# Values estimated by a neural network (not simulated directly)

We ran ML-r2SCAN shifted to the HSE06 gap on monoclinic NaLaTe2 (sodium lanthanum telluride) in P2_1/m, No. 11 and found that its direct-transition absorption coefficient α(589 nm) is 0 per μm.

We ran ML-DFT (r2SCAN) on orthorhombic CdLi2SiSe4 in Pmn2_1, No. 31 and found that its mean polar LO phonon energy is 31 meV.

When orthorhombic MnFe2CoGe2 (manganese iron cobalt germanide) in Cccm, No. 66 is calculated with ML-DFT (r2SCAN), the resistivity × MFP, worst axis is 24 ×10⁻¹⁶ Ω m².

When triclinic W3MoMg2Cs2O13 in P1, No. 1 is calculated with ML-r2SCAN+U, the predicted band gap with SOC is 1.7 eV.

We ran ML-DFT (r2SCAN) on tetragonal ScAu6Al2 intermetallic in P-42m, No. 111 and found that its solar absorptance of an opaque sample is 35 %.

We ran ML-DFT (r2SCAN) on tetragonal CoPdSi (cobalt palladium silicide) in P4/nmm, No. 129 and found that its plasmonic figure of merit −ε′/ε″ at 633 nm is 0.0.

When a neutral oxygen vacancy defect in rhombohedral LiFeO2 (lithium iron oxide) in R-3m, No. 166 is calculated with ML-DFT (r2SCAN), the net magnetic moment of the vacancy supercell relative to the pristine supercell is 0.01 Bohr magnetons.

When C18H14MnN8O4 in P-1 is calculated with ML-r2SCAN+rVV10 shifted to the HSE06 gap, the n(589 nm) is 1.8.

When monoclinic PbZn6Hf3Ca7O20 in C2/m, No. 12 (at 300 K) is calculated with ML-DFT (r2SCAN), the percentage contribution of tunneling to thermal conductivity is 26.

We ran ML-DFT (r2SCAN) on monoclinic Fe2Ga3Te (iron gallium telluride) in C2/m, No. 12 and found that its volume-normalized absorption cross section of a small nanosphere in water (700–1350 nm) is 4.2 μm²/μm³.

We ran ML-DFT (r2SCAN) on monoclinic Ru3Pd4Ni2Al9Sc9 in P2_1/m, No. 11 and found that its cohesive energy with SOC is 4.9 eV/atom.

When a film of In (101) on ThO2 (110) is calculated with ML-r2SCAN+rVV10 (remark: this method failed a lab check), the contact angle (CA) is 38 °.

When cubic F3Rh4Si4 in I-43m, No. 217 is calculated with ML-DFT (r2SCAN), the universal anisotropy index (5G_V/GR + KV/KR − 6) is 1.1.

We ran ML-DFT (r2SCAN) on Sc2TiAl25Au7 in P4/mmm and found that its N(EF) is 0.29 per eV per atom.

We ran ML-DFT (r2SCAN) on tetragonal Al4Ir intermetallic in I4/m, No. 87 and found that its elastic stiffness constant C66 is 70 GPa.

When rhombohedral K4MgAs2 (potassium magnesium arsenide) in R-3m, No. 166 is calculated with ML-r2SCAN+rVV10 shifted to the HSE06 gap, the refractive index for 589 nm light polarised normal to the c axis is 2.6.

We ran ML-r2SCAN+U+rVV10 on monoclinic MnNpCl6 (manganese neptunium chloride) in C2/m, No. 12 and found that its volume is 27 Å³ per atom.

We ran ML-HSE06 + spin-orbit coupling on AlSb0.875As0.125/MgTe0.625S0.375, (110) orientation, at the in-plane lattice constant of InAs and found that its predicted band gap of MgS0.375Te0.625 is 2.8 eV.

When Na2RhH2 in I4/mmm is calculated with ML-DFT (r2SCAN), the imaginary part of the interband dielectric function at 2 eV is 2.4.

When C9H21Tl in Pc is calculated with ML-r2SCAN+rVV10, the electron DOS mass mde is 2.3 m0.

We ran ML-DFT (r2SCAN) on tetragonal Hf3Ta6TiGe6Pd3 in P4/mbm, No. 127 and found that its E is 228 GPa.

We ran ML-r2SCAN+U on trigonal CrYTeO6 in P-31c, No. 163 and found that its effective mass of electrons in the (001) plane is 1.0 m0.

When tetragonal LaRhC2 (lanthanum rhodium carbide) in P4_1, No. 76 is calculated with ML-r2SCAN+rVV10, the volume is 15 Å³ per atom.

When hexagonal GaSrAsO in P6_3mc, No. 186 (at 300 K) is calculated with ML-DFT (r2SCAN), the % of heat-carrying phonon scattering from 4ph processes is 8.